a-Al–Y–B–O (30 at.% Al, 5.2 at.% Y, 4.8 at.% B and 60 at.% O) | ML-r2SCAN+rVV10 (remark: a learned potential made the glass) | Young's modulus (Y) 134 GPa
interface of AlAs0.8125Sb0.1875 with In0.5625Al0.1875Ga0.25As, strained to GaAs (001) | ML-HSE06 + spin-orbit coupling (remark: this method failed a lab check) | valence band offset (first layer relative to the second layer) -0.3 eV